ML estimates for real and hypothetical materials

compound  method  Schottky barrier to the conduction band [eV]
Cu3Au(111) on YF3(001) (β-YF3 structure)  ML-r²SCAN+rVV10 with HSE06 band edges  4.62
Ta(110)/LiYF₄(112) (scheelite type) stack  ML-r²SCAN+rVV10 with HSE06 band edges  3.61
CuAu(101) on SnO2-ended BaSnO3(001) (cubic perovskite structure)  ML-r²SCAN+rVV10 with HSE06 band edges  0.27
Na(110)/MgTiO₃(101̄4) (ilmenite type) stack  ML-r²SCAN+rVV10 with HSE06 band edges  0.51
CuZn(110)/AlF₃(112̄0) (rhombohedral trifluoride type) stack  ML-r²SCAN+rVV10 with HSE06 band edges  1.70
CuPd(110)/Zr-terminated CaZrO₃(010) (orthorhombic perovskite type) stack  ML-r²SCAN+rVV10 with HSE06 band edges  2.66
Rh(111) on BaO(001) (rock salt structure)  ML-r²SCAN+rVV10 with HSE06 band edges  1.74
Pd(111)/Ta₂O₅(111) (B-type pentoxide type) stack  ML-r²SCAN+rVV10 with HSE06 band edges  1.67
Re(0001)/ZrSiO₄(100) (zircon type) stack  ML-r²SCAN+rVV10 with HSE06 band edges  2.12
K(110)/CaWO₄(001) (scheelite type) stack  ML-r²SCAN+rVV10 with HSE06 band edges  0.35
Pt(001)/Li₂O(111) (antifluorite type) stack  ML-r²SCAN+rVV10 with HSE06 band edges  4.66
Mo(110)/WO₃(001) (monoclinic tungsten trioxide type) stack  ML-r²SCAN+rVV10 with HSE06 band edges  0.07